Output of a DFT surrogate.

With ML-r²SCAN+rVV10 with HSE06 band edges, we obtain for monolayer BiOI on NiSi2(110) (remark: this method failed a lab check) an n-type Schottky barrier of -0.22 eV.
Calculations on 1L Sb2Te3/PtTe with ML-r²SCAN+rVV10 with HSE06 band edges (remark: this method failed a lab check) yield an n-type Schottky barrier of 0.24 eV.